Values estimated by a neural network for real and hypothetical materials (not first-principles results).

crystal & functional & remark & valence band offset (ZnSe0.1875Te0.8125 relative to Hg0.375Cd0.375Mg0.25S0.625Se0.375) [eV] \\
\hline
ZnSe0.1875Te0.8125/Hg0.375Cd0.375Mg0.25S0.625Se0.375 on InAs(001) & ML-HSE06 + SOC & this method failed a lab check & 0.81 \\